# ML estimates for materials that may not exist

radium palladium sulfide (RaPd2S4) (P21/m, no. 11), H interstitial (H(i)); ML-HSE06 hybrid DFT (remark: further charges may be stable); donor level (+/0) above E_v 0.97 eV
I41/amd TiO2(112) on P4/nmm PbBrF(001); ML-r2SCAN+rVV10 with HSE06 band edges; band offset VBM(TiO2) − VBM(PbBrF) -0.95 eV
cobalt gallium selenide (CoGa2Se4) (I-4, no. 82); ML-r2SCAN meta-GGA; direction-averaged phonon thermal conductivity of the isotopically pure crystal at 300 K from the Boltzmann transport equation with r2SCAN 10.2 W m⁻¹ K⁻¹
Co3Ga5 intermetallic (Ibam, no. 72), neutral Ga vacancy (V(Ga)), under gallium-rich conditions; ML-r2SCAN meta-GGA; defect formation energy 1.01 eV
a-Ge0.03Sb0.29Se0.12S0.56; ML-r2SCAN with HSE06's shift (remark: a learned potential made the glass; this method failed a lab check); estimated optical gap E_opt from Tauc extrapolation 1.69 eV
R-3 Pd20Te7(11-20) on I4/mmm SnF4(001); ML-r2SCAN+rVV10 with HSE06 band edges (remark: this method failed a lab check); electron Schottky barrier 0.02 eV
lead vanadium selenide (PbV2Se4) (Pnma, no. 62), (001) face; an ML model of the study of adsorption in HSE06 (starting from r2SCAN+rVV10's structures); ΔE_O* (HSE06) 0.99 eV
tantalum iron germanide (Ta2Fe3Ge) (P63/mmc, no. 194), (10-12) face; ML-r2SCAN meta-GGA; surface energy σ 2.68 J/m²
a-Si0.36As0.24Te0.4; ML-r2SCAN+rVV10 (remark: a learned potential made the glass); formation energy per atom 0.06 eV/atom
Ti3Pt2Al (P4/mmm); ML-r2SCAN meta-GGA; estimated band gap 0.00 eV
magnesium gallate (Imma, no. 74), N incorporated on the O sublattice (N(O)); ML-HSE06 hybrid DFT (remark: further charges may be stable); donor level (+/0) above E_v 1.19 eV
Dy2Mg4Ti6Mn2O19 (C2/c, no. 15); ML-r2SCAN meta-GGA; clamped-ion dielectric permittivity ε(∞) 5.37
Ti3Ir on 3C-SiC(110); ML-r2SCAN meta-GGA; interface energy 1.15 J/m²
a-SiCaAlBOxNy (Si:Ca:Al:B = 64:13:12:11, O:N = 72:28); ML-r2SCAN meta-GGA (remark: a learned potential made the glass); zero-frequency dielectric constant 6.68
barium rhodium hafnium sulfide (Ba2Rh2HfS5) (C2/m, no. 12), at 300 kelvin; ML-r2SCAN meta-GGA; κ_lat without phonon-isotope scattering 1.81 W m⁻¹ K⁻¹
HfIrGe (Pbca); ML-r2SCAN meta-GGA; ΔE_f -0.90 eV/atom